Estimates, from a fitted model

ML-estimated energy gap [electron-volts]:
LuCaHCl4: 5.87